Estimates from a network trained on simulations for known or invented materials (not simulated directly).

With ML-r2SCAN+rVV10, we obtain for the sodium calcium thallium bromide NaCa4TlBr10 [Pnma] a mean sound velocity vm of 1.8 km/s.
With ML-r2SCAN meta-GGA, we obtain for LaLuCrTe3S2 [P-3] a mean sound velocity vm of 2.1 km/s.
Calculations on CaAl6Ga4Ir2 [I4/mmm] with ML-r2SCAN meta-GGA yield a mean sound velocity vm of 3.4 km/s.
Calculations on Sr2BiSbTeSe2S5 [P-1] with ML-r2SCAN+rVV10 yield a mean sound velocity vm of 2.1 km/s.
With ML-r2SCAN meta-GGA, we obtain for YSc3Zn8Os12 [P-62m] a mean sound velocity vm of 2.5 km/s.
Calculations on the Cr-Ni compound Cr2Ni [Fd-3m] with ML-r2SCAN meta-GGA yield a mean sound velocity vm of 3.9 km/s.
With ML-r2SCAN+rVV10, we obtain for C4H6AgMo3O3Ru [P-1] a mean sound velocity vm of 2.7 km/s.
With ML-r2SCAN meta-GGA, we obtain for Ba2CuAsO6 [I4/mmm] a mean sound velocity vm of 3.4 km/s.
Calculations on Cr8P5 [Amm2] with ML-r2SCAN meta-GGA yield a mean sound velocity vm of 4.0 km/s.
With ML-r2SCAN meta-GGA, we obtain for the barium molybdenum nitride BaMo2N6 [Cmc21] a mean sound velocity vm of 3.1 km/s.
Calculations on the strontium silver rhodium silicide SrAg2RhSi [I4mm] with ML-r2SCAN meta-GGA yield a mean sound velocity vm of 2.3 km/s.
Calculations on the Zr-Ag-In compound ZrAgIn [C2/m] with ML-r2SCAN meta-GGA yield a mean sound velocity vm of 2.4 km/s.
Calculations on Ba16Al7CuBi32Au24 [Pmmn] with ML-r2SCAN+rVV10 yield a mean sound velocity vm of 1.7 km/s.
Calculations on the zinc indium telluride Zn3In2Te6 [I4/m] with ML-r2SCAN+rVV10 yield a mean sound velocity vm of 1.9 km/s.
With ML-r2SCAN meta-GGA, we obtain for Ba2Zn2AsPO [Cm] a mean sound velocity vm of 2.8 km/s.
Calculations on the Sc-Co-Rh compound Sc2CoRh [P21/m] with ML-r2SCAN meta-GGA yield a mean sound velocity vm of 3.0 km/s.
With ML-r2SCAN meta-GGA, we obtain for Hf2TiAsN [P4/mmm] a mean sound velocity vm of 3.1 km/s.
With ML-r2SCAN meta-GGA, we obtain for the nickel ruthenium boride Ni6Ru16B7 [Fm-3m] a mean sound velocity vm of 4.0 km/s.
With ML-r2SCAN meta-GGA, we obtain for BaTi2V2 [I4/mmm] a mean sound velocity vm of 2.4 km/s.
Calculations on the aluminum bismuth phosphide Al2BiP [I-42d] with ML-r2SCAN+rVV10 yield a mean sound velocity vm of 3.1 km/s.
With ML-r2SCAN+rVV10, we obtain for ordered Ba0.5Sr0.5HfAg2As [P4/nmm] a mean sound velocity vm of 2.0 km/s.
With ML-r2SCAN meta-GGA, we obtain for VSb(TeO3)4 [C2] a mean sound velocity vm of 2.6 km/s.
With ML-r2SCAN+rVV10, we obtain for the lead indium sulfide PbIn5S8 [F-43m] a mean sound velocity vm of 1.6 km/s.
With ML-r2SCAN meta-GGA, we obtain for Fe3RuOs4 [P-6m2] a mean sound velocity vm of 3.5 km/s.
With ML-r2SCAN meta-GGA, we obtain for the uranium rhenium boride UReB4 [Pbam] a mean sound velocity vm of 4.6 km/s.
Calculations on the calcium gold indium silicide Ca2Au2InSi [P3m1] with ML-r2SCAN meta-GGA yield a mean sound velocity vm of 2.3 km/s.
With ML-r2SCAN+rVV10, we obtain for CsEuSiSe4 [P212121] a mean sound velocity vm of 1.7 km/s.
Calculations on YHg2 [P6/mmm] with ML-r2SCAN meta-GGA yield a mean sound velocity vm of 1.9 km/s.
Calculations on BiSb2P [R3m] with ML-r2SCAN+rVV10 yield a mean sound velocity vm of 1.9 km/s.
Calculations on BaScSi2Ti2 [P-3m1] with ML-r2SCAN meta-GGA yield a mean sound velocity vm of 3.7 km/s.
With ML-r2SCAN+rVV10, we obtain for YPaSe2S2 [P-1] a mean sound velocity vm of 2.4 km/s.
With ML-r2SCAN meta-GGA, we obtain for BeP2 [P41212] a mean sound velocity vm of 5.8 km/s.